Estimates, from a fitted model

For each compound: ML-estimated highest phonon frequency [THz]; ML-estimated linear thermal expansion coefficient [10⁻⁶/K]; ML-estimated bulk modulus [gigapascals]
AlH7Nb2O10: 84.5, 16.5, 62
Sr0.8Ca1.2Fe0.97Te0.89O6: 22.4, 9.5, 153
As2FeS4: 12.3, 15.0, 31.1
Cs6S9Si4Te4Zr: 18.8, 24.1, 17.7
As2Ge2K: 8.67, 21.8, 30.0
ZnAl1.9917Cr0.0067Fe0.0016V0O4: 22.9, 6.7, 209
BiLi2Mn3O8: 19.8, 11.7, 130
PdSiO4: 28.6, 8.6, 60
LaAsSe4: 8.41, 13.5, 36.7
CsH3Mg: 34.1, 22.9, 20.4
H9N2O4V: 96.0, 21.7, 25.8
C2MgO8Sr3: 43.4, 15.1, 86
CdGa6Ni2S12: 12.4, 9.5, 52
Zn3Si2Te6: 13.2, 12.4, 31.6
AuCN0.95O0.05: 69.1, 19.8, 25.1
Al5BiMnO10: 26.7, 3.9, 142
Rb2Tl2Cl6: 7.79, 30.6, 18.0
CuS4In2: 10.4, 11.0, 69
FePS4: 18.0, 13.8, 30.6
CF2Nd2: 14.7, 12.5, 93
AlB2Se6Yb (space group R-3): 23.6, 10.9, 39.1
Ti0.83Y0.17O: 18.4, 10.7, 175
ILi4N3SrTi: 23.7, 17.4, 53
Co2F5K: 15.7, 16.7, 64
Cs0.3Na1.7Sr0.004SO4: 36.3, 26.5, 38.5
CsSe2Sm: 5.13, 16.2, 37.3
Sb2SiZn: 10.6, 6.6, 59
Mn2O6PbRe: 23.2, 11.0, 87
LiNdO2: 16.6, 14.9, 108
CsF3Li: 13.3, 33.3, 26.3
C2HgSb2Si2Ti2: 22.5, 8.4, 88
Sr1.9Ba0.1Fe0.97Te0.89O6: 22.7, 9.3, 155